# Values estimated by a neural network (not calculations)

Mg2MnWO6 (R3); ML-r2SCAN+U; energy of formation -2.5 eV per atom
SrZn2Sb2 (C2/m); ML-r2SCAN+rVV10; energy of formation -0.6 eV per atom